Machine-learning estimates, not calculations

With surrogate r2SCAN+rVV10, we obtain for Pm-3m FeNi3(111) on I4/m Ba2CaWO6(110) (remark: this method failed a lab check: work of separation) an interface separation energy of 1.34 J m⁻².